Task: estimate the ML model of a dielectric-dependent hybrid with spin–orbit coupling result for NaTaO₃/KTaO₃ (substrate: BaSn₀.₂₅Ti₀.₇₅O₃(001)) (remark: this method failed a lab check).
Answer: electron barrier from the first layer into the second -0.29 eV

Q: What does ML-DFT-r2SCAN give for rhombohedral InSc₃Se₆ (R3)?
A: The shear modulus is 27.1 GPa.

Task: estimate the ML-DFT-r2SCAN result for a dilute Ga solute in Cu (Fm-3m).
Answer: heat of solution from its element -0.45 eV

Q: What does ML-DFT-r2SCAN give for orthorhombic AlLaMgZn (Pmmm)?
A: The bulk modulus is 54 GPa.

Task: estimate the ML-DFT-r2SCAN result for Lu3Pd3Ge4 (I-43d) (remark: without LO-TO splitting).
Answer: top optical phonon 226 cm-1

Q: What does ML-DFT-r2SCAN give for SiO₂-ZrO₂ glass (molar ratio 56:44) (remark: a learned potential made the glass)?
A: The static dielectric constant is 9.3.

Task: estimate the ML-r2SCAN+rVV10 result for the Cr(110)/CrB-type VB(101) interface (remark: this method failed a lab check).
Answer: work of separation 4.51 J/m²

Q: What does ML-DFT-r2SCAN give for AlGa3Bi4O12 (P1)?
A: The predicted band gap is 3.18 eV.